Machine-learning estimates (not first-principles results).

At the ML-RPBE level, the MnZnSe<sub>2</sub> (0001) surface (P3<sub>1</sub>21) shows an adsorption energy of CH3 by RPBE of 1.4 eV.
At the ML-DFT (r2SCAN) level, Fe<sub>65</sub>P<sub>15</sub>Co<sub>14</sub>Ta<sub>6</sub> glass (remark: a learned potential made the glass; the modulus is about 15% above a fully relaxed glass's) shows a Young's modulus of 153 GPa.
According to an ML model of a dielectric-dependent hybrid + SOC, a SrHfO<sub>3</sub>/Ba<sub>0.5</sub>Pb<sub>0.5</sub>TiO<sub>3</sub> heterostructure (substrate: LaScO<sub>3</sub>(001)) (remark: this method failed a lab check) has a hole barrier from the first layer into the second of -1.3 eV.
At the ML-HSE06 + SOC level, In0.75Al0.25P/AlAs0.25Sb0.75 on InP(110) (remark: this method failed a lab check) shows an electron barrier from the first layer into the second of 0.3 eV.
According to ML-DFT (r2SCAN), Al<sub>5</sub>ZrSc<sub>6</sub> (Immm) has a shear modulus of 46 GPa.
According to ML-DFT (r2SCAN), Al<sub>6</sub>AuNiY<sub>2</sub> (P4mm) has a plasma frequency of 4.7 eV.
According to ML-DFT (r2SCAN), the ZrSbF<sub>7</sub> (001) surface (Cmme) (from the bulk band edges) has an ionization potential of 8.4 eV.
According to ML-DFT (r2SCAN), a Sc<sub>2</sub>Pt/AlGaN<sub>2</sub>(000-1) Schottky junction has an interface energy of -0.6 J/m².